These calculated values have been blurred a little, so none is exact

m-hafnium oxide, Cu–Sc complex (Cu_i–Sc_Hf) by approximate HSE -> Ec − ε(+2/+1) 4.89 eV
θ-alumina, oxygen divacancy (V_O–V_O) by approximate HSE (remark: at or just beyond a band edge in HSE06) -> Ec − ε(-1/-2) -0.75 eV
wurtzite ZnO (P63mc), Zn vacancy by approximate HSE -> Ec − ε(+1/0) 1.92 eV
zinc-blende SiGe, Si vacancy, ordered alloy by approximate HSE -> Ec − ε(-1/-2) 0.44 eV
β-Ga2O3 (C2/m), Zr on Ga's site next to interstitial O by approximate HSE -> Ec − ε(+1/-1) 2.08 eV
h-boron nitride, vacancy–Be complex (V_B–Be_B) by approximate HSE (remark: Be_B–v_B(-3) may not be converged; Be_B–v_B(-4) may not be converged; Be_B–v_B can rearrange into a lower defect) -> Ec − ε(-3/-4) 0.55 eV
calcium fluoride (#225), F–Y complex (F_i–Y_Ca) by approximate HSE (remark: the host may rearrange around Y_Ca–F_i(-1)) -> Ec − ε(0/-1) 0.16 eV